Output of a DFT surrogate for real and hypothetical materials (not calculations).

formula; space group; method; estimated direct gap E_g^dir [eV]
cadmium telluromolybdate; P4̄2₁m, tetragonal; ML-HSE; 4.44